BaMgBiF [P4/nmm], O on Bi's site | ML-r2SCAN+rVV10 with HSE06 band edges (remark: further charges may be stable) | ε(1+/0) − Ev: 1.3 eV